Predictions of a model fitted to DFT for materials that may not exist (not simulated directly):

ML-r²SCAN gives amorphous 41.8In$_2$O$_3$-29.8ZnO-28.4GeO$_2$ (mol%) (remark: a learned potential made the glass) a dielectric constant κ (static) of 14.2.
ML-r2SCAN+rVV10 gives Bi$_3$ScO$_6$ (R-3) a formation enthalpy of -1.92 eV atom⁻¹.
ML-r2SCAN with HSE06's shift gives a-Ga$_8$Te$_{65}$Se$_{27}$ (remark: a learned potential made the glass; this method failed a lab check) a predicted Tauc bandgap E$_g$ of 0.63 eV.
ML-r²SCAN predicts that Be$_{13}$Si$_2$ (I4/mcm) has a shear modulus of elasticity of 79 GPa.
ML-r²SCAN gives Sr$_3$Sc$_3$Ti$_3$Al$_2$GaO$_{18}$ (P-1) (temperature: 300) a mean κ$_{lat}$ at 300 K with no phonon–isotope scattering (r2SCAN phonon BTE) of 3.6 W/(m·K).
ML-HSE06 predicts that La on Th's site in ThCl4 (I41/amd) (remark: further charges may be stable) has a (0/1−) thermodynamic transition level above the valence band edge of 0.74 eV.
ML-HSE06+SOC predicts that the InAs–GaSb$_{0.125}$As$_{0.875}$ heterointerface on a (001) InP substrate (remark: this method failed a lab check) has a conduction-band offset (GaAs$_{0.875}$Sb$_{0.125}$ minus InAs) of 0.35 eV.
ML-r2SCAN+rVV10 gives NbRh$_2$ (Fd-3m) a shear modulus of elasticity of 115 GPa.